These calculated values have been blurred a little, so none is exact

According to approximate HSE06, the C_N-V_N pair in BN (F-43m) (remark: C_N–v_N can rearrange into a lower defect; v_N can rearrange into a lower defect) has a binding energy in the neutral charge state of 4.39 eV.
At the approximate HSE06 level, Au on Si's site next to interstitial Fe in diamond cubic Si (Fd-3m) (remark: at or just beyond a band edge in HSE06) shows an energy of the -1/-2 transition above the valence band top of 1.36 eV.
According to approximate HSE06, As on Si's site next to interstitial F in α-quartz SiO2 (remark: F_i can rearrange into a lower defect) has an energy lowering upon pairing, As_Si(+1) + F_i(0) → As_Si–F_i(+1) of -0.02 eV.
According to approximate r2SCAN, F_int with charge +1 in ZrO2 (P21/c) (monoclinic) (remark: The r2SCAN search in 96 sites also met a path whose top is at only about 1.8 eV; The lowest form's or the saddle's largest moves, in the smaller cell and then in HSE06, add up to over 0.8 Å, so HSE06's value is less sure; At the highest saddle the closed shell isn't the lowest electronic state; If the spin changes on the way, to 2 unpaired electrons, the barrier in r2SCAN could be as low as 1.91 eV) has a diffusion barrier (within the (1 0 0) plane) of 2.53 eV.
At the approximate HSE06 level, the Be_Ga-H_i pair in GaSb-I (remark: at or just beyond a band edge in HSE06) shows a thermodynamic 0/-2 level above the valence band of 1.51 eV.
At the approximate HSE06 level, Al on Ge's site next to Y on Ge's site in hexagonal GeO2 (remark: Al_Ge–Y_Ge can rearrange into a lower defect; the host may rearrange around Al_Ge–Y_Ge(+2)) shows a depth of the +2/0 level below the CBM of 5.45 eV.
According to approximate HSE06, the Mg-on-Si substitution adjacent to an extra H atom between lattice sites in 4H-SiC (P63mc) has a binding energy of the -1 complex of 2.43 eV.
At the approximate r2SCAN level, Pt migration by the interstitial mechanism in TiO2 (P42/mnm) (rutile, charge +2) shows a migration barrier (along [0 0 1]) of 0.94 eV.
At the approximate r2SCAN level, P_N with a neighbouring V_N in WC-type TaN shows a migration energy (within the (0 0 1) plane) of 5.18 eV.
At the approximate HSE06 level, the first-neighbour pair formed by a single Ga atom replacing Al and a single N interstitial in wurtzite AlN shows a ε(+1/0) measured down from the conduction band edge of 3.9 eV.
According to approximate r2SCAN, As(i), q = +1 in WS2 (bulk 2H, unpaired electrons: 2) (remark: r2SCAN's barrier changed by -0.22 eV from the smaller supercell to the larger, so it may not be converged in the cell's size) has a hopping barrier for long-range diffusion (within the (0 0 1) plane) of 0.44 eV.
At the approximate HSE06 level, a nearest-neighbor pair of Sn in place of one Ga atom and a N atom occupying an O site in β-Ga2O3 shows a binding energy (positive if they attract) (N_O(-1) + Sn_Ga(+1) → N_O–Sn_Ga(0)) of 0.98 eV.
At the approximate HSE06 level, the Ag_Zn-Mg_Zn pair in wurtzite ZnO shows a binding energy (attraction positive) for Ag_Zn(0) + Mg_Zn(0) → Ag_Zn–Mg_Zn(0) of 0.21 eV.
At the approximate HSE06 level, interstitially diffusing Ca in charge state +2 in HfO2 (polar orthorhombic) (remark: r2SCAN's barrier changed by +0.47 eV from the smaller supercell to the larger, so it may not be converged in the cell's size) shows a migration energy (along [0 0 1]) of 2.29 eV.
At the approximate HSE06 level, one Y atom in place of a host Al atom in the first coordination shell of Zn substituting for Al in α-Al2O3 (R-3c) shows an energy released by the reaction Y_Al(0) + Zn_Al(0) → Y_Al–Zn_Al(0) of 0.19 eV.
At the approximate HSE06 level, the first-neighbour pair formed by the N vacancy and substitutional C on the Ga site in wurtzite GaN (P63mc) (remark: C_Ga–v_N can rearrange into a lower defect; at or just beyond a band edge in HSE06) shows a transition level for 0/-1 relative to the VBM of 3.37 eV.
According to approximate HSE06, an Al_Si substitution in orthorhombic Si2N2O has a +1/0 level, VBM-referenced of -0.25 eV.
At the approximate HSE06 level, Sn migration by the interstitial mechanism in InGaZnO4 (P2/m) (ordered crystalline, charge +2) (remark: r2SCAN's barrier changed by -0.48 eV from the smaller supercell to the larger, so it may not be converged in the cell's size; In r2SCAN a form with the displaced host atom further from the guest, or the host further rearranged, lies up to 0.3 eV below the lowest compact form) shows an activation energy for migration (along [0 1 0]) of 1.08 eV.
According to approximate r2SCAN, interstitial Au atoms with charge +1 in Ge (Fd-3m) (diamond-cubic) has a migration energy (in all three dimensions) of 0.56 eV.
According to approximate HSE06, chlorine in place of one selenium atom in 2H-WSe2 (P63/mmc) (remark: at or just beyond a band edge in HSE06) has an energy of the 0/-1 transition above the valence band top of 1.36 eV.
At the approximate HSE06 level, beryllium in place of one gallium atom next to silicon at an arsenic site in zinc-blende GaAs shows a thermodynamic charge transition level (-1/-2) from the valence band of 0.53 eV.
According to approximate HSE06, the Mo_In-F_i pair in bixbyite In2O3 (remark: F_i can rearrange into a lower defect) has a binding energy (positive if they attract) (Mo_In(+1) + F_i(-1) → Mo_In–F_i(0)) of 0.68 eV.
At the approximate HSE06 level, N on O's site next to N on O's site in rock-salt MgO shows a binding energy (attraction positive) for N_O(+1) + N_O(+1) → N_O–N_O(+2) of 3.23 eV.
At the approximate r2SCAN level, the interstitial Br atom in charge state -1 in ZnSe (F-43m) (zinc-blende) shows a migration barrier (in all three dimensions) of 0.02 eV.